Estimates for ideal, clean interfaces

Crystal & Functional & Remark & Separation work [J/m²] \\
\hline
TmMg(100) covered by Pt$_2$Si(112) & surrogate r2SCAN+rVV10 & - & 3.95 \\
LaBi(100) covered by V$_2$AlC(0001) & surrogate r2SCAN+rVV10 & - & 2.28 \\
Fd-3m MgCu2(100) on Pm-3n Mo3Ge(100) & surrogate r2SCAN+rVV10 & - & 3.66 \\
BeS(110) covered by MoGe$_2$(101) & surrogate r2SCAN+rVV10 & this method failed a lab check: work of separation & 0.75 \\
Fm-3m PtSn2(111) on R-3m RbTmO2(10-14) & surrogate r2SCAN+rVV10 & this method failed a lab check: work of separation & 0.67 \\
Hf$_5$Si$_3$(0001) covered by Co$_2$FeAl(100) & surrogate r2SCAN+rVV10 & - & 4.21 \\
NbAu$_2$(10-10) covered by TaSe$_3$(001) & surrogate r2SCAN+rVV10 & - & 2.34 \\
P63/mmc Tl(10-11) on Cmc21 HfGeTe4(010) & surrogate r2SCAN+rVV10 & this method failed a lab check: work of separation & 0.54 \\
trigonal SiO$_2$(10-10) covered by NdPt$_2$(111) & surrogate r2SCAN+rVV10 & this method failed a lab check: work of separation & 3.42 \\
PbF$_2$(110) covered by ZrH$_2$(112) & surrogate r2SCAN+rVV10 & this method failed a lab check: work of separation & 1.25 \\
LaH$_2$(110) covered by IrSi(010) & surrogate r2SCAN+rVV10 & - & 1.98 \\
Fd-3m SrPd2(110) on Fm-3m Co2MnSi(110) & surrogate r2SCAN+rVV10 & - & 2.98 \\
Fm-3m Ag(100) on P6/mmm YB2(11-20) & surrogate r2SCAN+rVV10 & - & 2 \\
WC(10-11) covered by CoB(001) & surrogate r2SCAN+rVV10 & - & 4.65 \\
Ag$_3$PO$_4$(100) covered by TiN(100) & surrogate r2SCAN+rVV10 & this method failed a lab check: work of separation & 1.78 \\
FeAs$_2$(010) covered by SrSb$_2$O$_6$(10-11) & surrogate r2SCAN+rVV10 & - & 0.99 \\
ScS(100) covered by NiAl(110) & surrogate r2SCAN+rVV10 & - & 1.45 \\
Fm-3m KH(110) on Pnma GeSe(001) & surrogate r2SCAN+rVV10 & - & 0.82 \\
Na$_2$Te(111) covered by ZrS(001) & surrogate r2SCAN+rVV10 & this method failed a lab check: work of separation & 0.26 \\
Fm-3m Co2MnGa(111) on P63/mmc Ru(0001) & surrogate r2SCAN+rVV10 & - & 4.78 \\
BAs(100) covered by ZrC(100) & surrogate r2SCAN+rVV10 & this method failed a lab check: work of separation & 2.89 \\
Sb$_2$Te$_2$Se(0001) covered by TbZn(111) & surrogate r2SCAN+rVV10 & this method failed a lab check: work of separation & 2.34 \\
K$_2$MgH$_4$(001) covered by Pd(110) & surrogate r2SCAN+rVV10 & this method failed a lab check: work of separation & 1.68 \\
CoSi$_2$(111) covered by NbP(001) & surrogate r2SCAN+rVV10 & - & 4.29 \\
MgB$_2$(10-10) covered by HfB$_2$(10-11) & surrogate r2SCAN+rVV10 & - & 4 \\
TbHg(100) covered by Mo$_3$Ge(100) & surrogate r2SCAN+rVV10 & - & 3.25 \\
Fm-3m ScSe(100) on Fm-3m Al(100) & surrogate r2SCAN+rVV10 & - & 1.5 \\
DyH$_2$(111) covered by TiH$_2$(101) & surrogate r2SCAN+rVV10 & - & 1.7 \\
Nb$_4$N$_5$(100) covered by CuAu(110) & surrogate r2SCAN+rVV10 & - & 2.26 \\
HgIn(11-20) covered by LaS(100) & surrogate r2SCAN+rVV10 & - & 1.29 \\
I4/mcm Zr2Ni(101) on Pm-3m MgAg(100) & surrogate r2SCAN+rVV10 & - & 2.74 \\
Na$_2$S(111) covered by bcc W(111) & surrogate r2SCAN+rVV10 & this method failed a lab check: work of separation & 1.59 \\